ML-r²SCAN+rVV10 gives BaCaAl2Ga2Se8 (space group P4/nbm) (at 300 K) an isotope-pure lattice thermal conductivity (LTC) of 1.78 W/(m K).